Estimates from a network trained on simulations (not calculations):

formula; symmetry; method; volume per atom [A^3/atom]
rhombohedral P₈Te₉; #166; ML-r²SCAN+rVV10; 26.3
triclinic CsOS₂Sn; #2; ML-r²SCAN+rVV10; 27.4
Ca2Ta(PO4)3; Fddd; ML-HSEsol; 12.6
Sr3Zn2Ge2; C2/m; ML-r2SCAN; 27.6